Estimated by a model fitted to DFT

ML-estimated HSE06 gives an extra O atom between lattice sites adjacent to an interstitial C atom in sapphire (Al2O3) a binding energy of the +1 complex of 1.47 eV. estimated HSE06 gives Sn in place of one Hf atom paired with a Na interstitial in monoclinic HfO2 a fixed-charge binding energy (q = +1) of 0.19 eV. estimated HSE06 predicts that vanadium on the Si site complexed with the Li interstitial in 4H-silicon carbide [P6₃mc] has a binding energy (positive if they attract) (vanadium_Si(0) + Li_i(+1) → vanadium_Si–Li_i(+1)) of 0.53 eV. ML-predicted HSE06 predicts that the Se_Ge-Ni_i complex in germanium has an energy released by the reaction Se_Ge(+2) + Ni_i(0) + 2 e⁻ → Se_Ge–Ni_i(0) of 0.12 eV. surrogate HSE06 predicts that scandium in place of one gallium atom next to yttrium substituting for gallium in wurtzite GaN has a binding energy (positive if they attract) (Sc_Ga(0) + Y_Ga(0) → Sc_Ga–Y_Ga(0)) of 0 eV. ML-HSE06 predicts that the As_Zr-Fe_i complex in monoclinic ZrO2 has a fixed-charge binding energy for As_Zr(0) + Fe_i(+1) → As_Zr–Fe_i(+1) of 0.96 eV. surrogate HSE06 predicts that a complex of interstitial N and one Cl atom in place of a host O atom at nearest-neighbour separation in β-Ga2O3 has a pair binding energy for a Fermi level at the host's own trapped hole's level of -1.49 eV. ML-HSE06 predicts that a nearest-neighbor pair of an extra, interstitial K atom and interstitial Cr in silicon has a binding energy with pair and constituents neutral of 0.31 eV. surrogate HSE06 predicts that the 1NN complex of Y occupying one Ti site with the Sc-on-Ti substitution in anatase TiO2 has a binding energy of the 0 complex of 0.41 eV. ML-predicted HSE06 predicts that a nearest-neighbor pair of a Cr interstitial and a Zn atom occupying an In site in bixbyite In2O3 has an energy released by the reaction Zn_In(-1) + Cr_i(+2) → Zn_In–Cr_i(+1) of 1.6 eV. ML-predicted HSE06 predicts that a nearest-neighbor pair of a vacancy on the O site and substitutional Te on the O sublattice in α-quartz SiO2 has a binding energy evaluated at the valence band's top of -0.74 eV. surrogate HSE06 predicts that Hf substituting for La next to Zn substituting for La in hexagonal La2O3 has a binding energy (positive if they attract) (Fermi level at mid-gap) of 0.47 eV. ML-predicted HSE06 gives B occupying one Ge site as a nearest neighbour of a single P atom replacing Ge in α-quartz GeO2 a stabilization energy of the pair in B_Ge(0) + P_Ge(+1) → B_Ge–P_Ge(+1) of 0.28 eV. ML-HSE06 gives interstitial Cu next to interstitial H in zinc-blende GaAs a binding energy (positive if they attract) (Cu_i(+1) + H_i(+1) → Cu_i–H_i(+2)) of -0.12 eV.